formula	theory	remark	work of adhesion (lesser of the work of separation and twice the metal surface energy) [J/m2]
Ni(001) on TaC(001) (rock salt structure)	ML-r2SCAN+rVV10	this method failed a lab check	3.56
SrF2(111) covered by Ir(111)	ML-r2SCAN+rVV10	this method failed a lab check	0.53
K(110) on Ga2O3(010) (β-gallia structure)	ML-r2SCAN+rVV10	this method failed a lab check	0.298
Mo-terminated Mo3Si(001) covered by Pb(111)	ML-r2SCAN+rVV10	this method failed a lab check	0.92